Estimated by a model fitted to DFT

At the ML-estimated HSE06 level, the first-neighbour pair formed by the Si-on-Ga substitution and an extra C atom between lattice sites in wurtzite GaN shows an energy gain upon Si_Ga(+1) + C_i(0) → Si_Ga–C_i(+1) of 0.4 eV.
According to surrogate HSE06, a Cu atom at an interstitial site beside a C_i interstitial in monoclinic HfO2 has a complex binding energy, C_i(+2) + Cu_i(+1) → C_i–Cu_i(+3) of 0.24 eV.
According to ML-HSE06, the Cd_Al-C_i complex in theta-Al2O3 has a binding energy (positive if they attract) (Fermi level at the conduction band's bottom) of -0.62 eV.
According to estimated HSE06, a complex of a C atom occupying a Si site and N at a Si site in SiGe, ordered as zinc blende (the real alloy is random) has a E_B (neutral) of 0.17 eV.
At the surrogate HSE06 level, the first-neighbour pair formed by substitutional K on the B site and a single Sn atom replacing B in h-BN (space group P63/mmc) shows an energy released by the reaction K_B(0) + Sn_B(+1) → K_B–Sn_B(+1) of 1.56 eV.
At the estimated HSE06 level, the Co_i-K_i pair in silicon shows a binding energy of the pair in charge state +1 of 0.12 eV.
At the ML-HSE06 level, Ga on C's site next to Mg on C's site in diamond shows a binding energy of the neutral pair of 4.69 eV.
According to estimated HSE06, the F_O-Li_i complex in low quartz (SiO2) has a defect-pair binding energy for F_O(-1) + Li_i(-1) → F_O–Li_i(-2) of -0.03 eV.
According to surrogate HSE06, the Mg_Hf-Ta_Zr pair in Hf0.5Zr0.5O2 in hafnia's polar orthorhombic form, with Hf and Zr in alternate (001) planes has a binding energy for Mg_Hf(+1) + Ta_Zr(+1) → Mg_Hf–Ta_Zr(+2) of 0.15 eV.
According to ML-estimated HSE06, a nearest-neighbor pair of a germanium atom at an interstitial site and antimony in place of one germanium atom in Ge-I has a binding energy (positive if they attract) (Sb_Ge(+1) + Ge_i(+2) → Sb_Ge–Ge_i(+3)) of -0.49 eV.
At the ML-estimated HSE06 level, Al replacing an In atom next to N replacing a P atom in zinc-blende InP shows a pair binding energy (Al_In(0) + N_P(0) → Al_In–N_P(0)) of 0 eV.
At the ML-estimated HSE06 level, the 1NN complex of interstitial K with the K interstitial in cubic GaAs shows a binding energy with pair and constituents neutral of -0.18 eV.